Predictions of a model fitted to DFT:

compound	space group	case	theory	heat-capacity-weighted phonon–phonon linewidth in per cent of frequency
Cu2GaAsO6	P1, #1	at a temperature of 300 K	ML-r2SCAN+U	2.36
GdY7Mg8Ga8O32	R-3, #148	at a temperature of 300 K	ML-r2SCAN	2.68
K3AuSi4	Pmmn, #59	at a temperature of 300 K	ML-r2SCAN	4.85
RbSbO3	R-3, #148	at a temperature of 300 K	ML-r2SCAN	1.58
SrAs2O6	P-31m, #162	at a temperature of 300 K	ML-r2SCAN	0.93
Ti2Al4VSe16Cl4	Pnnm, #58	at a temperature of 300 K	ML-r2SCAN+U+rVV10	1.78
Ga4La2O9	P-3c1, #165	at a temperature of 300 K	ML-r2SCAN	4.81
FeBiSbS4	C2/m	at 300 K	ML-r2SCAN	5.83